# Approximate values from a learned model for possibly hypothetical materials

* Ni7Si3 (space group C2/m): ML-r2SCAN cohesive energy 5.09 eV/atom
* Na4Lu3ScS8 (space group R-3m, No. 166): ML-r2SCAN shifted to the HSE06 gap refractive index at 589 nm (across c) 2.41